Formula & Functional & Remark & Estimated Eg (Tauc) [eV] \\
\hline
amorphous As₁₄C₃₈Te₃₂Se₁₆ & ML-r2SCAN with HSE06's shift & a learned potential made the glass; this method failed a lab check & 1.33 \\
amorphous Zr₃₂Te₅₂S₁₆ & ML-r2SCAN with HSE06's shift & a learned potential made the glass; this method failed a lab check & 1.27 \\
amorphous In38Sn27Ge21Zn14 oxide & ML-r2SCAN with HSE06's shift & a learned potential made the glass; this method failed a lab check & 2.40 \\
amorphous (Ta₂O₅)₀.₇₉(B₂O₃)₀.₂₁ & ML-r2SCAN with HSE06's shift & a learned potential made the glass; this method failed a lab check & 4.74 \\
amorphous (MgO)₀.₆₅(Ta₂O₅)₀.₂₂₅(ZrO₂)₀.₁(Nb₂O₅)₀.₀₂₅ & ML-r2SCAN with HSE06's shift & a learned potential made the glass; this method failed a lab check & 4.83 \\
amorphous (HfO₂)₀.₈₁(ZnO)₀.₁₉ & ML-r2SCAN with HSE06's shift & a learned potential made the glass; this method failed a lab check & 5.25 \\
amorphous Sb34Ge66 & ML-r2SCAN with HSE06's shift & a learned potential made the glass; this method failed a lab check & 0.27 \\
amorphous (Ta₂O₅)₀.₇₆(B₂O₃)₀.₂₄ & ML-r2SCAN with HSE06's shift & a learned potential made the glass; this method failed a lab check & 4.76 \\
amorphous (TiO₂)₀.₆₉₃(Bi₂O₃)₀.₂₄₂(La₂O₃)₀.₀₆₅ & ML-r2SCAN with HSE06's shift & a learned potential made the glass; this method failed a lab check & 3.68 \\
amorphous Ge34P17Te30Se19 & ML-r2SCAN with HSE06's shift & a learned potential made the glass; this method failed a lab check & 0.60 \\
amorphous Ba₄₇As₁₈Te₃₅ & ML-r2SCAN with HSE06's shift & a learned potential made the glass; this method failed a lab check & 1.91 \\
amorphous (SiO₂)₀.₅₃₂(Al₂O₃)₀.₂₆₆(ZnO)₀.₂₀₃ & ML-r2SCAN with HSE06's shift & a learned potential made the glass; this method failed a lab check & 5.10 \\
amorphous Al₀.₅₂Si₀.₄₈O₀.₆₉₆N₀.₆₉₆ & ML-r2SCAN with HSE06's shift & a learned potential made the glass; this method failed a lab check & 4.95 \\
amorphous Ge₁₆Sb₂₁Te₅₄S₉ & ML-r2SCAN with HSE06's shift & a learned potential made the glass; this method failed a lab check & 0.67 \\
amorphous (SiO₂)₀.₆₇₄(TiO₂)₀.₂₅₇(Nb₂O₅)₀.₀₃₇(Ta₂O₅)₀.₀₃₂ & ML-r2SCAN with HSE06's shift & a learned potential made the glass; this method failed a lab check & 4.73 \\
amorphous (SnO₂)₀.₇₆₃(ZrO₂)₀.₁₆₁(In₂O₃)₀.₀₇₅ & ML-r2SCAN with HSE06's shift & a learned potential made the glass; this method failed a lab check & 2.71 \\